Estimates from a network trained on simulations for real and hypothetical materials

Crystal & Space group & Theory & Remark & Result \\
\hline
NiO$_4$P & C2/m, #12 & ML-r²SCAN+rVV10 & - & estimated band-gap energy 0.1 eV \\
amorphous Si86W9La5 oxynitride with 67% N & - & ML-r²SCAN with HSE06's shift & a learned potential made the glass; this method failed a lab check & estimated optical gap E$_{opt}$ from Tauc extrapolation 3.8 eV \\
VSb$_2$/β-Ga$_2$O$_3$ (100) & - & ML-DFT-r2SCAN & - & γ$_{int}$ 1.2 J m-2 \\
amorphous Sb$_7$Te$_{83}$S$_{10}$ & - & ML-r²SCAN+rVV10 & a learned potential made the glass & Young's modulus of elasticity 19 GPa \\